Predictions of a model fitted to DFT for possibly hypothetical materials (not first-principles results)

ordered RbTe₀.₅Se₁.₅ [P2₁/c, no. 14]
functional: ML-HSE
predicted energy gap: 2.62 eV

KYTiO₄ [I4̄, no. 82]
functional: ML-GW (G0W0@r2SCAN)
predicted energy gap: 6.74 eV

AgIn8(PF6)7F6 [P1]
functional: ML-HSE
predicted energy gap: 3.73 eV

Lu₂H₃As₃O₉ [Pnma, no. 62]
functional: ML-HSE
predicted energy gap: 5.75 eV

TcAl₂C₂ [P6₃/mmc, no. 194]
functional: ML-HSE
predicted energy gap: 0.00 eV

CaPb3Br8 [R-3m]
functional: ML-HSE
predicted energy gap: 3.59 eV

Al₁₅GeTe₈S₁₆ [Cm, no. 8]
functional: ML-HSEsol
predicted energy gap: 1.35 eV

Ag2PuS3 [C2/m]
functional: ML-HSE
predicted energy gap: 0.91 eV

Li₄Ni₂Ge₁₉ [P4₂32, no. 208]
functional: ML-HSE
predicted energy gap: 0.14 eV

MnSO₃ [P2₁/c, no. 14]
functional: ML-HSE
predicted energy gap: 5.52 eV

ordered Al₀.₅In₀.₃Ga₀.₂P [P1, no. 1]
functional: ML-HSE
predicted energy gap: 2.39 eV

Ta7Nb16Ge9C6 [Pmm2]
functional: ML-HSE
predicted energy gap: 0.00 eV

YIn₃₁Te₃₂O₁₆ [Cm, no. 8]
functional: ML-HSEsol
predicted energy gap: 1.36 eV

K15Li6Te2S4 [P4/mmm]
functional: ML-HSE
predicted energy gap: 0.00 eV

Y6HfCu4Te13 [P3]
functional: ML-HSE
predicted energy gap: 1.04 eV

Cs2Ce2PuAgSe6 [P63mc]
functional: ML-HSE
predicted energy gap: 2.24 eV

Na₂CaCl₄ [Pbam, no. 55]
functional: ML-HSE
predicted energy gap: 6.61 eV

Ba15Mg2Pt6Pb2Au7 [I41md]
functional: ML-HSE
predicted energy gap: 0.00 eV

RhPd₅Pt₄ [C2/m, no. 12]
functional: ML-HSE
predicted energy gap: 0.00 eV

Ba₂NiF₆ [Cmce, no. 64]
functional: ML-HSE
predicted energy gap: 6.06 eV

LaCl₃ [R3̄, no. 148]
functional: ML-HSE
predicted energy gap: 6.08 eV

Y2BSbTe6 [P1]
functional: ML-DD-r2SCANH with spin-orbit coupling
predicted energy gap: 1.25 eV

Ce₄Al₄Si₃ [C2/c, no. 15]
functional: ML-HSE
predicted energy gap: 0.00 eV

Mg5Te4S [Cmc21]
functional: ML-HSE
predicted energy gap: 3.29 eV